# ML estimates for real and hypothetical materials (not calculations)

formula; space group; system; functional; remark; result
Ag3Ge10Sb3Te3S12; Pnma; -; ML-HSE06 with spin-orbit coupling; -; estimated VBM–CBM gap 1.2 eV
TlCuScCl6; C2; (001) surface; ML-r²SCAN+rVV10; -; specific surface energy 0.2 J/m²
Ag; Fm-3m; dilute Mo solute; ML-r2SCAN meta-GGA; -; solution enthalpy referenced to the pure solute element 2.6 eV
Pa2NiB10; Pbam; (100) surface; ML-DFT (PBEsol); -; specific surface energy 2.7 J/m²
Ni3Ge(111) on LiC(101); -; -; ML-r²SCAN+rVV10; this method failed a lab check; ideal work of separation (W_sep) 1.2 J/m²
ScHBrCl; P6_3mc; -; ML-r²SCAN+rVV10; -; estimated VBM–CBM gap 3.2 eV
Mo4Ge3Si5; P4/nmm; -; ML-r2SCAN meta-GGA; -; G-modulus 167 GPa
Li8N2Te; I4_1md; S dopant on a N site, in the growth that favours it most; ML-r²SCAN with HSE06 band edges; further charges may be stable; defect formation energy E^f for a mid-gap Fermi level 0.9 eV
Rh; Fm-3m; calcium dissolved at low concentration; ML-r2SCAN meta-GGA; -; solution enthalpy referenced to the pure solute element 0.5 eV
KSmMo2O8; P-62m; -; ML-HSE06 hybrid DFT; -; electronic contribution to the dielectric constant 3.3
Rb2In2(Te4O10)(TeO3)2; P-1; (0 1 0) facet; ML-r2SCAN meta-GGA; -; specific surface energy 0.3 J/m²
In0.5Al0.25Ga0.25P/In0.125Al0.875As0.6875Sb0.3125 heterojunction (substrate: GaAs(001)); -; -; ML-HSE06+SOC; this method failed a lab check; barrier height for holes going from In0.5Al0.25Ga0.25P to In0.125Al0.875As0.6875Sb0.3125 -0.8 eV
PtZr; Pnma; Zr hopping between interstitial positions, path: the easiest; ML-r²SCAN on a learned potential's paths; -; migration barrier Em 1.0 eV
Bi2Sb2Pd; P4mm; -; ML-r2SCAN meta-GGA; -; Drude plasma energy ħΩ_p 5.2 eV
fluorite-structured SrF2(110)/Rh(111) interface; -; -; ML-r²SCAN+rVV10 with HSE06 band edges; -; n-type Schottky barrier height 4.4 eV
VCoAg2GeSe2O11; P2_1/c; vanadium-on-Co antisite, in the growth that favours it most; ML-r²SCAN with HSE06 band edges; further charges may be stable; defect formation energy E^f for a mid-gap Fermi level 2.3 eV
Be15ZnSe4O12; P3m1; -; ML-r²SCAN and HSE06; -; low-frequency dielectric constant 7
ScAs3O9; Cc; (0 1 0) facet; ML-r2SCAN meta-GGA; -; ionization potential (IP) 8.3 eV
film of a-Mg0.6Hf0.4O1.4 on GaN; -; -; ML-r²SCAN with hybrid band edges; "a learned potential made the glass; this method failed a lab check"; conduction band offset (Mg0.6Hf0.4O1.4 relative to GaN) 1.6 eV
ZrSnTiO6; Pna21; -; ML-r2SCAN meta-GGA; -; estimated VBM–CBM gap 3.4 eV
monolayer SnSe2/Pd(100) interface; -; -; ML-r²SCAN+rVV10 with HSE06 band edges; this method failed a lab check; n-type Schottky barrier height 0.1 eV
Y8NiGa2; C2/m; -; ML-r2SCAN meta-GGA; -; ΔHf -0.3 eV per atom
Y2IrZn7; P6/mmm; -; ML-r2SCAN meta-GGA; -; Drude plasma energy ħΩ_p 4.4 eV
Mn6FeRu; Cmmm; -; ML-r2SCAN meta-GGA; -; Drude plasma energy ħΩ_p 2.9 eV